Estimates for ideal, clean interfaces

formula & functional & remark & work of separation [J/m²] \\
\hline
Fm-3m Ag(110) on R32 Ni3Se2(01-12) & estimated r²SCAN+rVV10 & - & 1.1 \\
BaCu$_{2}$Se$_{2}$(001)/PbTi$_{3}$O$_{7}$(001) stack & estimated r²SCAN+rVV10 & - & 0.8 \\
LuRh$_{2}$(111)/InAs(100) stack & estimated r²SCAN+rVV10 & this method failed a lab check: work of separation & 2.6 \\
ZrSi(010)/Sb$_{2}$S$_{3}$(100) stack & estimated r²SCAN+rVV10 & this method failed a lab check: work of separation & 1.1 \\
P4/mbm Nb3Si2(110) on R-3m PtCoO2(0001) & estimated r²SCAN+rVV10 & - & 6.9 \\
PtCoO$_{2}$(11$\bar{2}$0)/Xe(100) stack & estimated r²SCAN+rVV10 & this method failed a lab check: work of separation & 0.3 \\
Ti$_{3}$AlC$_{2}$(0001)/Nb$_{3}$Sn(110) stack & estimated r²SCAN+rVV10 & - & 3.8 \\
Hf$_{5}$Al$_{3}$N(10$\bar{1}$0)/MnS(100) stack & estimated r²SCAN+rVV10 & this method failed a lab check: work of separation & 1.5 \\